Learned estimates of DFT results for possibly hypothetical materials.

ML-r²SCAN with HSE06 band edges run on BaCaF7Ga (P2/c), fluorine vacancy, growth conditions giving the lowest defect formation energy (remark: further charges may be stable) finished: formation energy with the Fermi level at midgap = 0.02 eV
an ML model of the study of a defect (r²SCAN, against HSE06's band edges) run on CdP4Si2Zn (I-4), carbon interstitial defect (remark: further charges may be stable) finished: defect formation energy E_f (EF at midgap, most favorable chemical potentials) = 3.91 eV
ML-r²SCAN with HSE06 band edges run on CsTaTe3 (Pnma), gadolinium replacing cesium, growth conditions giving the lowest defect formation energy (remark: further charges may be stable) finished: formation energy with the Fermi level at midgap = 1.30 eV
an ML model of the study of a defect (r²SCAN, against HSE06's band edges) run on GeMg2P4Sn (I-4), sulfur replacing phosphorus (remark: further charges may be stable) finished: defect formation energy E_f (EF at midgap, most favorable chemical potentials) = 1.50 eV
ML-r²SCAN with HSE06 band edges run on F7K2RbZn2 (I4/mmm), fluorine vacancy, growth conditions giving the lowest defect formation energy (remark: further charges may be stable) finished: formation energy with the Fermi level at midgap = 0.13 eV
an ML model of the study of a defect (r²SCAN+rVV10, against HSE06's band edges) run on Ag2CdGeSe3Te (Cm), europium replacing silver (remark: further charges may be stable) finished: defect formation energy E_f (EF at midgap, most favorable chemical potentials) = 1.31 eV
ML-r²SCAN with HSE06 band edges run on Al3C3Sc (P63/mmc), boron replacing carbon, growth conditions giving the lowest defect formation energy (remark: further charges may be stable) finished: formation energy with the Fermi level at midgap = 0.92 eV
an ML model of the study of a defect (r²SCAN, against HSE06's band edges) run on copper selenophosphate (Pmn21), boron interstitial defect (remark: further charges may be stable) finished: defect formation energy E_f (EF at midgap, most favorable chemical potentials) = 2.67 eV
ML-r²SCAN with HSE06 band edges run on magnesium orthosilicate (Pbam), interstitial oxygen, growth conditions giving the lowest defect formation energy (remark: further charges may be stable) finished: formation energy with the Fermi level at midgap = 3.41 eV
ML-r²SCAN with HSE06 band edges run on indium disilicate (P21/c), titanium replacing silicon, growth conditions giving the lowest defect formation energy (remark: further charges may be stable) finished: formation energy with the Fermi level at midgap = 0.81 eV
an ML model of the study of a defect (r²SCAN, against HSE06's band edges, with one trapped carrier's self-interaction removed) run on Al2O6W (P-31m), niobium interstitial defect (remark: further charges may be stable) finished: defect formation energy E_f (EF at midgap, most favorable chemical potentials) = 0.69 eV
ML-r²SCAN+rVV10 with HSE06 band edges run on Ca2CdHgSe4 (I-42m), indium replacing cadmium, growth conditions giving the lowest defect formation energy (remark: further charges may be stable) finished: formation energy with the Fermi level at midgap = -0.16 eV
ML-r²SCAN with HSE06 band edges run on Pt2S3Sr (P41212), sulfur vacancy, growth conditions giving the lowest defect formation energy (remark: further charges may be stable) finished: formation energy with the Fermi level at midgap = 1.84 eV
ML-r²SCAN with HSE06 band edges run on In16O40Pb7Ti (Fmm2), oxygen vacancy, growth conditions giving the lowest defect formation energy (remark: further charges may be stable) finished: formation energy with the Fermi level at midgap = -0.71 eV
ML-r²SCAN with HSE06 band edges run on orthorhombic perovskite strontium hafnate (Pnma), carbon replacing oxygen, growth conditions giving the lowest defect formation energy (remark: further charges may be stable) finished: formation energy with the Fermi level at midgap = 3.39 eV
an ML model of the study of a defect (r²SCAN, against HSE06's band edges) run on CaIn2P2 (R-3m), hydrogen interstitial defect (remark: further charges may be stable) finished: defect formation energy E_f (EF at midgap, most favorable chemical potentials) = 1.66 eV
ML-r²SCAN with HSE06 band edges run on Cd2MgS3 (Imm2), magnesium vacancy, growth conditions giving the lowest defect formation energy (remark: further charges may be stable) finished: formation energy with the Fermi level at midgap = 2.21 eV
ML-r²SCAN with HSE06 band edges run on strontium gallate (P4122), oxygen vacancy, growth conditions giving the lowest defect formation energy (remark: further charges may be stable) finished: formation energy with the Fermi level at midgap = 0.00 eV
ML-r²SCAN with HSE06 band edges run on Al4As4CdSe (R3m), bismuth replacing aluminum, growth conditions giving the lowest defect formation energy (remark: further charges may be stable) finished: formation energy with the Fermi level at midgap = 1.30 eV
ML-r²SCAN with HSE06 band edges run on C11H10O5 (P21), interstitial carbon, growth conditions giving the lowest defect formation energy (remark: further charges may be stable) finished: formation energy with the Fermi level at midgap = 3.12 eV
ML-r²SCAN with HSE06 band edges run on MgS4Zn3 (P-43m), lithium replacing magnesium, growth conditions giving the lowest defect formation energy (remark: further charges may be stable) finished: formation energy with the Fermi level at midgap = -0.07 eV
an ML model of the study of a defect (r²SCAN+rVV10, against HSE06's band edges) run on zinc telluride (P6422), lithium replacing zinc (remark: further charges may be stable) finished: defect formation energy E_f (EF at midgap, most favorable chemical potentials) = -0.18 eV
ML-r²SCAN+rVV10 with HSE06 band edges run on NaSbSr (P-1), antisite antimony on the sodium sublattice, growth conditions giving the lowest defect formation energy (remark: further charges may be stable) finished: formation energy with the Fermi level at midgap = 1.58 eV
an ML model of the study of a defect (r²SCAN+rVV10, against HSE06's band edges, with one trapped carrier's self-interaction removed) run on ErRbSe3Zn (Cmcm), zirconium replacing erbium (remark: further charges may be stable) finished: defect formation energy E_f (EF at midgap, most favorable chemical potentials) = 0.09 eV